Approximate values from a learned model

1. BL TaI₂Te₃: ML-r2SCAN+rVV10 (remark: this method failed a lab check) energy per unit area required to separate the layers 0.26 J m⁻²
2. bilayer VTiTe3: ML-r2SCAN+rVV10 (remark: this method failed a lab check) energy per unit area required to separate the layers 0.34 J m⁻²